Estimates, from a fitted model

For each compound: ML-estimated thermal conductivity [W/(cm K)]; ML-estimated enthalpy of formation [eV/atom]; ML-estimated melting point [kelvins]
Ba3ErSb3O9, 0.0125, -2.6, 1442
Mg₀.₈₃Cd₀.₁₇S (F4̄3m, #216), 0.0348, -1.5, 1680
AlTe₂, 0.0148, -0.48, 1076
NbBiCl₈, 0.0066, -1.2, 537
AgAs2, 0.0397, 0.01, 877
CrInS₃, 0.0202, -0.8, 1381
Ag₃VS₄, 0.0082, -0.42, 1043
NdSbCu, 0.052, -0.8, 1639
Zn₀.₉Sr₀.₁Se, 0.0247, -1.0, 1558
CeAgO₂, 0.0373, -2.5, 2035
BeSnAs₂, 0.111, -0.19, 1218
Y₀.₉₈Ce₀.₀₂, 0.126, -0.08, 1721
Rb₃NbS₄, 0.0099, -1.4, 1149
Na₃LiSe₂, 0.0279, -1.3, 1196
Fe₂SnAs₂Se₂S₅, 0.0138, -0.38, 863
NaTaS3 (P63), 0.0110, -1.2, 1166
KY2Ag3Se5, 0.0076, -1.3, 1305
Mg₀.₉Zn₀.₁As, 0.0165, -0.56, 1253
Ta₂Tl₄O₁₁, 0.0359, -1.7, 1509
AlZr₂HO₆, 0.0379, -3.3, 1893
Ti₂Zn₄O₇F₂, 0.0236, -2.5, 1490
Zr₀.₇₅Hf₀.₂₅CoSn (F4̄3m, #216), 0.0382, -0.55, 1635
BaSrBiS₃F, 0.0078, -2.0, 1401
Cs₃Sc₂Br₉, 0.0056, -2.1, 1023